Machine-learning estimates for real and hypothetical materials (not calculations):

Calculations on a HfN(100) (Fm-3m)/BP(110) (F-43m) stack with ML-r2SCAN+rVV10 with HSE06 band edges (remark: this method failed a lab check) yield a Φ_Bn of 1.48 eV.
Calculations on a NdGa2(10-11) (P6/mmm)/TiO2(100) (P4_2/mnm) stack with ML-r2SCAN+rVV10 with HSE06 band edges (remark: this method failed a lab check; 4f levels left out) yield a Φ_Bn of 0.46 eV.
With ML-r2SCAN+rVV10 with HSE06 band edges, we obtain for a ZrSiSe(001) (P4/nmm)/CaMoO4(001) (I4_1/a) stack (remark: this method failed a lab check) a Φ_Bn of 1.02 eV.
With ML-r2SCAN+rVV10 with HSE06 band edges, we obtain for an Au(111) (Fm-3m)/PrSF(001) (P4/nmm) stack (remark: this method failed a lab check; 4f levels left out) a Φ_Bn of 0.01 eV.
Calculations on Pnma Cr3C2(001) on P-4m2 AlGaAs2(112) [zincblende (110)] with ML-r2SCAN+rVV10 with HSE06 band edges (remark: this method failed a lab check) yield a Φ_Bn of 0.64 eV.
Calculations on an AuSn4(001) (Ccce)/NiO(100) (Fm-3m) stack with ML-r2SCAN+rVV10 with HSE06 band edges (remark: this method failed a lab check) yield a Φ_Bn of 2.62 eV.
With ML-r2SCAN+rVV10 with HSE06 band edges, we obtain for an YB12(111) (Fm-3m)/SrMg2Bi2(0001) (P-3m1) stack (remark: this method failed a lab check) a Φ_Bn of 0.73 eV.
With ML-r2SCAN+rVV10 with HSE06 band edges, we obtain for a TiGe2(001) (Fddd)/MgAs4(103) (P4_12_12) stack (remark: this method failed a lab check) a Φ_Bn of 0.73 eV.
With ML-r2SCAN+rVV10 with HSE06 band edges, we obtain for a Fe(100) (Im-3m)/CdS(100) (F-43m) stack (remark: this method failed a lab check) a Φ_Bn of 0.55 eV.
With ML-r2SCAN+rVV10 with HSE06 band edges, we obtain for I4/mcm Ta2Ni(211) on Fm-3m CaS(100), fit 2 (remark: this method failed a lab check) a Φ_Bn of 0.41 eV.
Calculations on Pmmn Ag3Sn(100) on I4/mmm Sr2TiO4(001) with ML-r2SCAN+rVV10 with HSE06 band edges (remark: this method failed a lab check) yield a Φ_Bn of 0.87 eV.
With ML-r2SCAN+rVV10 with HSE06 band edges, we obtain for a Ti(10-10) (P6_3/mmc)/LiCl(100) (Fm-3m) stack (remark: this method failed a lab check) a Φ_Bn of 2.61 eV.
With ML-r2SCAN+rVV10 with HSE06 band edges, we obtain for a Nb(110) (Im-3m)/RbSmS2(10-14) (R-3m) stack (remark: this method failed a lab check; 4f levels left out) a Φ_Bn of 0.30 eV.
With ML-r2SCAN+rVV10 with HSE06 band edges, we obtain for a Dy(10-10) (P6_3/mmc)/Gd3Ga5O12(110) (Ia-3d) stack (remark: this method failed a lab check; 4f levels left out) a Φ_Bn of 0.77 eV.
With ML-r2SCAN+rVV10 with HSE06 band edges, we obtain for a Ni(110) (Fm-3m)/YAlO3(001) (Pnma) stack (remark: this method failed a lab check) a Φ_Bn of 3.68 eV.
Calculations on a Pb(110) (Fm-3m)/CrN(100) (Fm-3m) stack with ML-r2SCAN+rVV10 with HSE06 band edges (remark: this method failed a lab check) yield a Φ_Bn of 0.55 eV.
With ML-r2SCAN+rVV10 with HSE06 band edges, we obtain for a RhSi(100) (P2_13)/TaON(100) (P2_1/c) stack (remark: this method failed a lab check) a Φ_Bn of 0.34 eV.
With ML-r2SCAN+rVV10 with HSE06 band edges, we obtain for a LaMg(110) (Pm-3m)/Sm2O2S(0001) (P-3m1) stack (remark: this method failed a lab check; 4f levels left out) a Φ_Bn of 0.58 eV.
Calculations on a LaGa2(10-11) (P6/mmm)/Y3GaO6(110) (Cmc2_1) stack with ML-r2SCAN+rVV10 with HSE06 band edges (remark: this method failed a lab check) yield a Φ_Bn of 1.50 eV.
With ML-r2SCAN+rVV10 with HSE06 band edges, we obtain for a TiAl(001) (P4/mmm)/Rb2S3(110) (Cmc2_1) stack (remark: this method failed a lab check) a Φ_Bn of 1.71 eV.
With ML-r2SCAN+rVV10 with HSE06 band edges, we obtain for a PtSe2(0001) (P-3m1)/Al2O3(01-12) (R-3c) stack (remark: this method failed a lab check) a Φ_Bn of 4.98 eV.
Calculations on a C(0001) (P6_3/mmc)/InGa3N4(010) (Cm) [wurtzite (11-20)] stack with ML-r2SCAN+rVV10 with HSE06 band edges (remark: this method failed a lab check) yield a Φ_Bn of 0.87 eV.
With ML-r2SCAN+rVV10 with HSE06 band edges, we obtain for an Ag(111) (Fm-3m)/Ag2MoO4(110) (Fd-3m) stack (remark: this method failed a lab check) a Φ_Bn of 1.74 eV.
With ML-r2SCAN+rVV10 with HSE06 band edges, we obtain for a CuS2(100) (Pa-3)/NaF(100) (Fm-3m) stack (remark: this method failed a lab check) a Φ_Bn of 5.42 eV.